Surrogate-model predictions

Calculations on Ti on In's site next to interstitial N in bixbyite In2O3 (Ia-3) with ML-predicted HSE06 (remark: shallow levels aren't counted) yield a trap depth E$_{c}$ − E$_{t}$ (3+/2+) of 1.73 eV. With ML-predicted HSE06, we obtain for the Na-Ta pair (Na$_{\mathrm{i}}$–Ta$_{\mathrm{Hf}}$) in monoclinic HfO$_{2}$ (P2$_{1}$/c) (remark: shallow levels aren't counted) a trap depth E$_{c}$ − E$_{t}$ (0/−) of 0.07 eV. With ML-HSE06, we obtain for the Ta-As pair (Ta$_{\mathrm{Ga}}$–As$_{\mathrm{N}}$) in GaN (remark: shallow levels aren't counted) a donor ionization energy (+/0) of 0.38 eV. With ML-predicted HSE06, we obtain for the F-Ca pair (F$_{\mathrm{O}}$–Ca$_{\mathrm{Al}}$) in alpha-Al$_{2}$O$_{3}$ (R-3c) (remark: shallow levels aren't counted) a trap depth E$_{c}$ − E$_{t}$ (2+/+) of 7.84 eV. With ML-HSE06, we obtain for the Ge-Cd pair (Ge$_{\mathrm{Si}}$–Cd$_{\mathrm{Si}}$) in quartz (SiO$_{2}$) (P3$_{2}$21) (remark: shallow levels aren't counted) a trap depth E$_{c}$ − E$_{t}$ (0/−) of 5.92 eV. With estimated HSE06, we obtain for the N-Cd pair (N$_{\mathrm{O}}$–Cd$_{\mathrm{La}}$) in A-La$_{2}$O$_{3}$ (remark: shallow levels aren't counted) a trap depth E$_{c}$ − E$_{t}$ (+/−) of 2.99 eV. With ML-predicted HSE06, we obtain for the Mn-N pair (Mn$_{\mathrm{i}}$–N$_{\mathrm{O}}$) in β-Ga$_{2}$O$_{3}$ (C2/m) (remark: shallow levels aren't counted) a trap depth E$_{c}$ − E$_{t}$ (4+/2+) of 3.43 eV. Calculations on the N-La pair (N$_{\mathrm{i}}$–La$_{\mathrm{W}}$) in 2H-WSe$_{2}$ with ML-estimated HSE06 (remark: shallow levels aren't counted) yield a donor ionization energy (+/0) of 1.21 eV. Calculations on the P-La pair (P$_{\mathrm{Zr}}$–La$_{\mathrm{Zr}}$) in m-ZrO$_{2}$ with estimated HSE06 (remark: shallow levels aren't counted) yield a donor ionization energy (+/0) of 4.36 eV. With ML-HSE06, we obtain for the N-Mn pair (N$_{\mathrm{i}}$–Mn$_{\mathrm{Si}}$) in 4H-SiC (P6$_{3}$mc) (remark: shallow levels aren't counted) a trap depth E$_{c}$ − E$_{t}$ (2+/+) of 2.95 eV. Calculations on the Se-In pair (Se$_{\mathrm{S}}$–In$_{\mathrm{Mo}}$) in 2H-MoS$_{2}$ with ML-estimated HSE06 (remark: shallow levels aren't counted) yield a trap depth E$_{c}$ − E$_{t}$ (−/2−) of 0.94 eV. With estimated HSE06, we obtain for the Be-C pair (Be$_{\mathrm{i}}$–C$_{\mathrm{Si}}$) in Si (remark: shallow levels aren't counted) a trap depth E$_{c}$ − E$_{t}$ (2+/+) of 1 eV. Calculations on the B-Ag pair (B$_{\mathrm{Zr}}$–Ag$_{\mathrm{Zr}}$) in monoclinic ordered Hf$_{0.5}$Zr$_{0.5}$O$_{2}$ (Pc) (ordered alloy phase) with estimated HSE06 (remark: shallow levels aren't counted) yield a trap depth E$_{c}$ − E$_{t}$ (2−/3−) of 3.62 eV.